Estimated by a model fitted to DFT

* h-BN (P63/mmc), complex of tin replacing a boron atom and yttrium at a boron site: ML-estimated HSE06 binding energy (positive if they attract) (between neutral defects) 0.59 eV
* θ-Al2O3, vacancy of Al next to interstitial Ni: ML-HSE06 binding energy with pair and constituents neutral 7.48 eV